Neural-network predictions for known or invented materials (not first-principles results):

With ML-r2SCAN+rVV10 with HSE06 band edges, we obtain for CsBr(110) with a Ti3InN(100) overlayer, coincidence cell 2 (remark: this method failed a lab check) an electron Schottky barrier of 1.31 eV.
With ML-HSE06 with spin–orbit coupling, we obtain for the interface of Hg0.5625Zn0.1875Cd0.25Te with CdTe0.1875Se0.8125 grown on Zn0.0625Mg0.9375Te(001) (remark: this method failed a lab check) a VBO (Hg0.5625Zn0.1875Cd0.25Te relative to CdSe0.8125Te0.1875) of 0.61 eV.
Calculations on As on Se's site in Ag2Cr2TiSe6 (P-31m) with ML-hybrid DFT (HSE06) (remark: further charges may be stable) yield a (+/0) charge transition level above the VBM of 0.01 eV.
With ML-r2SCAN with HSE06's shift, we obtain for a-Si-Na-P-Ba-O (cation ratio Si:Na:P:Ba = 73:18:5:4) (remark: a learned potential made the glass; this method failed a lab check) an estimated E_g (Tauc) of 6.59 eV.
With ML-DFT (r2SCAN), we obtain for the Dy2CaSn2 (310) surface (P4/mbm, no. 127) a work function φ of 3.48 eV.
With ML-r2SCAN+U+rVV10 and HSE06, we obtain for NiSn2(BO3)2 (P21/m, no. 11) a low-frequency dielectric constant of 11.6.
With ML-hybrid DFT (HSE06), we obtain for YAg3Te3 (R-3, no. 148) an estimated energy band gap of 1.68 eV.
Calculations on InMoO4 (I4122, no. 98) with ML-r2SCAN+U (remark: without LO-TO splitting) yield a highest-frequency Γ mode without LO–TO splitting of 836 cm⁻¹.